Machine-learning estimates, not calculations

[surrogate r2SCAN] 3C-carborundum, Vac_Si-mediated Ru_Si diffusion, q = 0: migration barrier = 5.23 eV